Predictions of a model fitted to DFT for materials that may not exist

## Sr2GaTe5 (strontium gallium telluride) in No. 62, (010) facet
ML-r2SCAN+rVV10 results
directionally averaged tensile surface stress: 0.26 N/m

## Sm5Ir2 intermetallic in No. 15, (110) facet
ML-r²SCAN results
directionally averaged tensile surface stress: 0.67 N/m